compound & symmetry & system & theory & remark & result \\
\hline
Nd3InS6 & Pnnm & (011) surface & ML-r2SCAN & 4f levels left out & ionization energy 5.59 eV \\
CaAgAlF6 & P-31c & - & ML-r2SCAN & - & electronic permittivity 2.16 \\